Pb4Y2La6S15O5 [P2_1/m]; ML-DFT (r2SCAN); high-frequency dielectric constant ε∞ (r2SCAN): 7.56
ScCdCsS3 [Cmcm]; ML-DFT (r2SCAN); high-frequency dielectric constant ε∞ (r2SCAN): 4.98
Sr6Ba2Se3S9 [Imma]; ML-r2SCAN and r2SCAN+rVV10; clamped-ion dielectric permittivity ε(∞): 4.85
AgAlCOF4 [P-1]; ML-hybrid DFT (HSE06); clamped-ion dielectric permittivity ε(∞): 2.30
CaHAsO4·H2O [Pbcn]; ML-hybrid DFT (HSE06); clamped-ion dielectric permittivity ε(∞): 2.54
SiSn2Au2Se4 [P1]; ML-DFT (r2SCAN); clamped-ion dielectric permittivity ε(∞): 10.9
CoCsF3 [Pnma]; ML-r2SCAN+U and HSE06; clamped-ion dielectric permittivity ε(∞): 2.39
RuGd2O6 [C2/c]; ML-DFT (r2SCAN); clamped-ion dielectric permittivity ε(∞): 5.50
Ni4Cu2Ce3F24 [Pbcm]; ML-PBEsol+U; clamped-ion dielectric permittivity ε(∞): 3.04
ScHfC2N5 [Cc]; ML-hybrid DFT (HSE06); clamped-ion dielectric permittivity ε(∞): 4.89
C5H8O5Zn [P2_1/c]; ML-DFT (r2SCAN); clamped-ion dielectric permittivity ε(∞): 2.51
SnInAgS4 [I-4]; ML-DFT (r2SCAN); high-frequency dielectric constant ε∞ (r2SCAN): 5.95
ScBaCa2O6 [P-1]; ML-hybrid DFT (HSE06); clamped-ion dielectric permittivity ε(∞): 3.60
VAl2NbBr16 [Cmcm]; ML-DFT (r2SCAN); high-frequency dielectric constant ε∞ (r2SCAN): 4.30
Be2MgO3 [Cmc2_1]; ML-DFT (r2SCAN); high-frequency dielectric constant ε∞ (r2SCAN): 2.92
Sn2TeS6 [P-31m]; ML-hybrid DFT (HSE06); clamped-ion dielectric permittivity ε(∞): 8.6